Estimated by a model fitted to DFT

Calculations on the 413 MAX phase AlTi4N3(0001)/orthorhombic PbBr2(001) interface with ML-r²SCAN+rVV10 (remark: this method failed a lab check: work of separation) yield a work of separation (WoS) of 1.97 J/m².